Surrogate-model predictions:

According to ML-r2SCAN+rVV10 with HSE06 band edges, a P-3m1 BaMg2Bi2(0001)/Fd-3m Ge(100) stack, coincidence cell 2 has a ΔEv (BaMg2Bi2 relative to Ge) of -0.05 eV.
According to an ML model of a dielectric-dependent hybrid with spin–orbit coupling, the β-Al0.25In0.25Ga1.5O3/β-Al1.25Ga0.75O3 heterojunction on β-Al0.5Ga1.5O3(001) (remark: this method failed a lab check) has a ΔEv (β-Al0.25In0.25Ga1.5O3 relative to β-Al1.25Ga0.75O3) of 0.25 eV.
According to ML-r2SCAN with hybrid band edges, an a-Ba0.7Ca0.3O gate dielectric on GaN (remark: a learned potential made the glass; this method failed a lab check) has a CBO (Ba0.7Ca0.3O1 relative to GaN) of 0.86 eV.
At the ML-r2SCAN+rVV10 level, amorphous (Al2O3)0.281(HfO2)0.519(La2O3)0.2 (remark: a learned potential made the glass) shows an energy of formation from the elements of -3.58 eV/atom.
At the ML-r²SCAN level, YMnFeC2 in I-4m2 shows a ħω_p of 3.72 eV.
At the ML-r2SCAN, quasi-harmonic to first order level, tetragonal Rh2MnSb shows a direction-averaged linear expansion coefficient αL(300 K) computed with the r2SCAN functional of 11.4 ppm/K.
According to ML-r²SCAN, Nd2Nb2In in P4/mbm has an electrical resistivity at 300 K of 130 μΩ·cm.
According to ML-r2SCAN+rVV10, the (102) surface of BaAgSeF in P4/nmm has an ionisation energy of 3.94 eV.
According to ML-r2SCAN+D4, a (010) slab of SiSe in Cmc2_1 has an ionisation energy of 4.96 eV.
At the ML-HSE06 with spin–orbit coupling level, the In0.5Ga0.5As/In0.875Al0.125As heterojunction on InP(001) (remark: this method failed a lab check) shows a ΔEc (In0.875Al0.125As relative to In0.5Ga0.5As) of -0.01 eV.
At the ML-r²SCAN level, a (151) slab of Lu3ScO6 in C2/m shows an ionisation energy of 5.76 eV.
At the ML-r2SCAN with HSE06 band edges level, a LaSn3/Ge(100) Schottky junction (remark: this method failed a lab check) shows a Schottky barrier height for electrons of 0.33 eV.
According to ML-r²SCAN, ZrInCuSn2Se6 in P-1 has a formation energy of -0.72 eV/atom.
At the ML-r2SCAN+rVV10 with HSE06 band edges level, ML h-BN in contact with ZrC(100) (remark: this method failed a lab check) shows a Schottky barrier height for electrons of 2.40 eV.
At the ML-r²SCAN level, amorphous SiO2/HfO2 with an oxide layer of 50% Ca and 50% In, at 3.6×10¹⁴ cations/cm² (remark: a learned potential made the glass; this method failed a lab check; the HfO2 is largely crystalline) shows a threshold voltage shift ΔVth of -0.582 V.
According to ML-r2SCAN+rVV10, the P-3m1 MgBr2(0001)/Fm-3m NbC(100) interface (remark: this method failed a lab check) has a separation work of 0.38 J/m².